Surrogate-model predictions

With ML-estimated r²SCAN+rVV10, we obtain for cubic V3Ge(100) on an orthorhombic Si2CN4(100) substrate (remark: this method failed a lab check: work of separation) an ideal work of separation of 2.24 J m⁻².
Calculations on rhombohedral Sb(0001) on a tetragonal Ir3Si(110) substrate with ML-estimated r²SCAN+rVV10 yield an ideal work of separation of 2.8 J m⁻².
Calculations on zinc-blende BN(100) on a matlockite-type NdOCl(001) substrate with ML-estimated r²SCAN+rVV10 yield an ideal work of separation of 0.42 J m⁻².
Calculations on orthorhombic ScSi(010) on a trigonal La2O3(01-11) substrate with ML-estimated r²SCAN+rVV10 (remark: this method failed a lab check: work of separation) yield an ideal work of separation of 1.66 J m⁻².